Surrogate-model predictions

- I-42d CuPN2(100) grown on P6_3/m AcCl3(10-10): ML-r2SCAN+rVV10 ideal work of separation 0.64 J m⁻²
- Pm-3m BaSnO3(100) grown on Fm-3m LiBr(100): ML-r2SCAN+rVV10 ideal work of separation 0.9 J m⁻²
- Pm-3n V3Ge(110) grown on P2_13 OsSi(110): ML-r2SCAN+rVV10 (remark: this method failed a lab check: work of separation) ideal work of separation 5.87 J m⁻²
- AlPO4(10−12)/Re(0001) interface: ML-r2SCAN+rVV10 (remark: this method failed a lab check: a work of adhesion's change between two substrates) ideal work of separation 1.02 J m⁻²
- R-3m NaScO2(10-14) grown on F-43m CdSe(110): ML-r2SCAN+rVV10 ideal work of separation 0.41 J m⁻²
- P4/nmm CuMnAs(100) grown on Fm-3m LaH2(110): ML-r2SCAN+rVV10 ideal work of separation 1.45 J m⁻²
- Immm LiC(011) grown on P4_2/nmc ZrO2(001): ML-r2SCAN+rVV10 ideal work of separation 0.81 J m⁻²
- P63/mmc Sm(0001) on P63/mmc Nd(0001): ML-r2SCAN+rVV10 ideal work of separation 1.93 J m⁻²
- P4/mmm FePt(101) on Pm-3m ThRh3(110): ML-r2SCAN+rVV10 ideal work of separation 3.61 J m⁻²
- P6_3/mmc Ti(0001) grown on Fddd Sc2Se3(001): ML-r2SCAN+rVV10 (remark: this method failed a lab check: work of separation) ideal work of separation 1.97 J m⁻²
- Pm-3m SrMg(111) grown on Pbam Ru5Si3(010): ML-r2SCAN+rVV10 ideal work of separation 2.75 J m⁻²
- F-43m LiZnN(110) on P3221 SiO2(10-11): ML-r2SCAN+rVV10 ideal work of separation 2.03 J m⁻²
- P4_2/mnm TaO2(100) grown on P-3m1 BaMg2Sb2(0001): ML-r2SCAN+rVV10 (remark: this method failed a lab check: work of separation) ideal work of separation 0.97 J m⁻²
- P6/mmm MgB2(0001) grown on Pnma YScO3(100): ML-r2SCAN+rVV10 (remark: this method failed a lab check: work of separation) ideal work of separation 2.1 J m⁻²
- Pm-3m TmMg(110) grown on P6/mmm MgB2(10-11): ML-r2SCAN+rVV10 ideal work of separation 2.52 J m⁻²
- Pnma BaI2(100) on Pbca HfO2(010): ML-r2SCAN+rVV10 ideal work of separation 1 J m⁻²
- Pm-3m YbHg(100) grown on P-3m1 MgCl2(0001): ML-r2SCAN+rVV10 (remark: this method failed a lab check: work of separation) ideal work of separation 0.36 J m⁻²
- I4_1md NbAs(101) grown on P6/mmm AlB2(0001): ML-r2SCAN+rVV10 ideal work of separation 2.85 J m⁻²
- P6_3/mmc Nb2AlC(10-10) grown on Fm-3m Al(100): ML-r2SCAN+rVV10 ideal work of separation 2.36 J m⁻²
- TaB(111)/Ce(111) interface: ML-r2SCAN+rVV10 (remark: this method has passed no lab check, and failed one on pairs that react) ideal work of separation 3.6 J m⁻²
- Pnma Ir3Si4(100) grown on Fm-3m MgSe(100): ML-r2SCAN+rVV10 (remark: this method failed a lab check: work of separation) ideal work of separation 0.94 J m⁻²
- P6_3/mmc Cd(10-10) grown on Cmcm YGe(111): ML-r2SCAN+rVV10 ideal work of separation 1.43 J m⁻²
- Fm-3m LiBr(100) grown on P-43m Cu3VSe4(100): ML-r2SCAN+rVV10 ideal work of separation 0.61 J m⁻²
- ZrO2-terminated BaZrO3(001)/Fe(110) interface: ML-r2SCAN+rVV10 (remark: this method failed a lab check: a work of adhesion's change between two substrates) ideal work of separation 1.64 J m⁻²
- KBr(001)/Pb(111) interface: ML-r2SCAN+rVV10 (remark: this method failed a lab check: a work of adhesion's change between two substrates) ideal work of separation 0.27 J m⁻²
- P2_12_12 Pd7Se4(010) grown on Pa-3 MgTe2(100): ML-r2SCAN+rVV10 (remark: this method failed a lab check: work of separation) ideal work of separation 1.21 J m⁻²
- R-3m GaGeTe(0001) grown on P-3m1 Ge2As2Te5(0001): ML-r2SCAN+rVV10 ideal work of separation 0.29 J m⁻²
- Pm-3m ScAl3(111) on P63/mmc V2GaC(0001): ML-r2SCAN+rVV10 ideal work of separation 4.5 J m⁻²
- Pm-3m VIr3(111) grown on Pm-3m LuPd(110): ML-r2SCAN+rVV10 ideal work of separation 4.08 J m⁻²
- P6_3/mmc Mo2GaC(0001) grown on Fm-3m VH2(111): ML-r2SCAN+rVV10 ideal work of separation 4.95 J m⁻²
- Fd-3m YNi2(111) on P63/mcm Zr5Al3C(0001): ML-r2SCAN+rVV10 ideal work of separation 4.27 J m⁻²
- I4/mmm MoSi2(101) grown on Fm-3m Na2S(110): ML-r2SCAN+rVV10 (remark: this method failed a lab check: work of separation) ideal work of separation 0.77 J m⁻²